According to ML-r2SCAN+U, Mn2O(PO4)2 [Pnma] has a hole mass of 5.6 m0. At the ML-r2SCAN+rVV10 level, K2TeCl6 (potassium hexachlorotellurate) [P4/mnc] shows a hole mass of 2.15 m0. According to ML-r2SCAN+rVV10, Zr10H24N2NiO6 [C2] has a hole mass of 2.19 m0. At the ML-r2SCAN+rVV10 level, RbLiCu2Cl4 [Cc] shows a hole mass of 5.9 m0. According to ML-r2SCAN+U+rVV10, CoTcCl6 [C2/m] has a hole mass of 4.3 m0. According to ML-r2SCAN+rVV10, CsKSr2Bi2 [P4mm] has a hole mass of 2.30 m0. At the ML-r2SCAN+rVV10 level, BaLi2SiTeSe3 [Cm] shows a hole mass of 0.71 m0. At the ML-r2SCAN level, Be7SiN6 [P42/nnm] shows a hole mass of 1.08 m0. According to ML-r2SCAN+rVV10, Rb3Mg2Cl7 [I4/mmm] has a hole mass of 4.2 m0. At the ML-HSE06 with spin-orbit coupling where it matters, averaged at 300 K, over all directions level, C4H10N4S2 [P63mc] (carriers: holes) shows an average effective mass of holes with the HSE06 hybrid functional of 3.9 m0. At the ML-r2SCAN+U level, Sc2Cr2S3O3 [R-3] shows a hole mass of 1.53 m0. According to ML-r2SCAN, Na2YScS4O16 [P21/c] has a hole mass of 12.7 m0. At the ML-r2SCAN+rVV10 level, C8H10CuN6S2 [P-1] shows a hole mass of 13.5 m0. At the ML-r2SCAN level, Pb5V3O12F [P63/m] shows a hole mass of 2.43 m0. At the ML-HSE06 with spin-orbit coupling where it matters, averaged at 300 K, over all directions level, GaAlS2 [I-42d] (carriers: holes) shows an average effective mass of holes with the HSE06 hybrid functional of 0.78 m0. At the ML-r2SCAN+U+rVV10 level, Na6CoBr8 [R-3m] shows a hole mass of 3.09 m0. According to ML-r2SCAN+rVV10, Si10H12Br4CuN2 [C2/c] has a hole mass of 6.9 m0. According to ML-r2SCAN+rVV10, CuNiCoSnS4 [I-4] has a hole mass of 1.56 m0. At the ML-r2SCAN+U level, Fe2CoCu2SO11 [P-1] shows a hole mass of 5.0 m0. At the ML-r2SCAN+rVV10 level, Cs5NbSe4Br2 [Amm2] shows a hole mass of 4.2 m0. At the ML-r2SCAN+rVV10 level, Tl4TiS4 [P21/c] shows a hole mass of 1.94 m0. According to ML-r2SCAN+U, Cu2TiO2(AsO3) [Pbam] has a hole mass of 9.6 m0. At the ML-r2SCAN+rVV10 level, Ra2Zn5Se2S5 [I-4] shows a hole mass of 1.12 m0. At the ML-r2SCAN+rVV10 level, C8H20N2O10 [P21/c] shows a hole mass of 13.6 m0. According to ML-r2SCAN, Li13P4N10Br3 [Fm-3m] has a hole mass of 2.69 m0. At the ML-r2SCAN+U level, SrMgVBr6 [Cmmm] shows a hole mass of 17.5 m0. At the ML-r2SCAN level, LiLuCdTe3 [P21/m] shows a hole mass of 0.56 m0. According to ML-r2SCAN, SrH(OH) [P4/nmm] has a hole mass of 1.16 m0. According to ML-r2SCAN, Na5RhO4 [C2/m] has a hole mass of 12.9 m0. At the ML-HSE06 with spin-orbit coupling where it matters, averaged at 300 K level, Tl2HgBr2Cl2 [C2/m] shows an average effective mass of holes with the HSE06 hybrid functional of 1.17 m0. According to ML-r2SCAN+U, Li4SrF6 [Cmcm] has a hole mass of 5.6 m0. At the ML-r2SCAN+rVV10, averaged at 300 K level, CaLaO2Br [P21/m] shows a mean hole effective mass mh* of 3.7 m0.